Machine-learning estimates, not calculations

compound, theory, remark, result
Ru₂Si(100) [Pnma] deposited on VB₂(101̄2) [P6/mmm], estimated r²SCAN+rVV10, -, separation work 5.1 J/m2
P42/mnm Ti2N(110) on Im-3m V(110), estimated r²SCAN+rVV10, -, separation work 3.9 J/m2
Fm-3m NiSi2(110) on Pm-3m VIr3(111), estimated r²SCAN+rVV10, -, separation work 4.2 J/m2
P-3m1 PtSe2(0001) on P63/mmc Tb(0001), estimated r²SCAN+rVV10, -, separation work 2.5 J/m2
P6322 Ni3N(0001) on P-3m1 Sm2O2S(0001), estimated r²SCAN+rVV10, this method failed a lab check: work of separation, separation work 1.8 J/m2
Pm-3m MgPd(100) on I4/mmm Gd2BiO2(001), estimated r²SCAN+rVV10, -, separation work 2.8 J/m2
I-42d ZnGeP2(110) on Fm-3m MgS(100), estimated r²SCAN+rVV10, -, separation work 0.5 J/m2
Zn(0001) [P6₃/mmc] deposited on Ni₃C(011̄2) [R3̄c], estimated r²SCAN+rVV10, -, separation work 3.8 J/m2
Ta₂B(001) [I4/mcm] deposited on PrH₂(111) [Fm3̄m], estimated r²SCAN+rVV10, -, separation work 2.5 J/m2
Ia-3 La2O3(110) on P-4m2 AlInP2(112) [zincblende (110)], estimated r²SCAN+rVV10, -, separation work 1.4 J/m2
ZrSe₃(001) [P2₁/m] deposited on GdAlO₃(100) [Pnma], estimated r²SCAN+rVV10, -, separation work 0.7 J/m2
K(111) [Im3̄m] deposited on LiO(101̄0) [P6₃/mmc], estimated r²SCAN+rVV10, this method failed a lab check: work of separation, separation work 1.3 J/m2
Ir(111) on top of Mo₂C(110), estimated r²SCAN+rVV10, "this method has passed no lab check, and failed one on pairs that react", ideal work of separation (W_sep) 4.6 J/m2
Cr₂AlC(0001) [P6₃/mmc] deposited on Cu₂GeTe₃(010) [Imm2], estimated r²SCAN+rVV10, -, separation work 2.6 J/m2
TaB(001) [Cmcm] deposited on InGaSb₂(100) [P4̄m2] [zincblende (110)], estimated r²SCAN+rVV10, this method failed a lab check: work of separation, separation work 2.1 J/m2
Rb₂S(110) [Fm3̄m] deposited on GaP(110) [F4̄3m], estimated r²SCAN+rVV10, -, separation work 0.7 J/m2